Formula; Symmetry; Method; Electron effective mass for density of states calculations [mₑ]
ordered Ba0.5Sr0.5Ga2O4; P-31m; ML-DFT-r2SCAN; 0.35
K2NpO6Sb; Fm-3m; ML-DFT-r2SCAN; 7.7
LiNa2SbSe4; I-4; ML-r2SCAN+rVV10; 1.11
Ca2O6TiW; P-1; ML-r2SCAN+U; 1.60
MnO9Sr3Ti2; P6_3mc; ML-r2SCAN+U; 6.3
Cl4CuH16Mo12N2; P-1; ML-r2SCAN+rVV10; 7.7
AlCl4F2K2; P-1; ML-r2SCAN+U; 8.1
Cs2SbF8; C2/m; ML-DFT-r2SCAN; 17.8
Cs2YUSe4; P2/m; ML-r2SCAN+rVV10; 0.61
AlCa3InO6; R-3c; ML-DFT-r2SCAN; 0.43
Bi2CaS8SiZr; C2/m; ML-HSE06 with spin–orbit coupling; 1.54
C12H14Cl2O; P2_1; ML-r2SCAN+rVV10; 6.8
Cs3NbTe4; I-43m; ML-r2SCAN+rVV10; 1.53
Ca2Cu2PtO6; R-3m; ML-DFT-r2SCAN; 8.1
F8Na2Sr; I422; ML-DFT-r2SCAN; 11.7
Br6FrLiTh; P312; ML-r2SCAN+U; 24.7
Rb6Li3Np3PdPb2Br24; P1; ML-r2SCAN+rVV10; 9.5
Na3Li2IO6; C2/m; ML-DFT-r2SCAN; 0.58
Ni-lizardite (H4Ni3O9Si2); -; ML-r2SCAN+U+rVV10; 0.49
Br8Cd2PdRb2; C2/m; ML-r2SCAN+rVV10; 6.5
BC3K2Se3; Fdd2; ML-DFT-r2SCAN; 3.0
ScIn3Hg2O8; F222; ML-r2SCAN+rVV10; 0.259
CrLaO6Sb; P-31c; ML-r2SCAN+U; 5.7
Ba3Hf4Zr2Be3N12; Cmcm; ML-DFT-r2SCAN; 0.64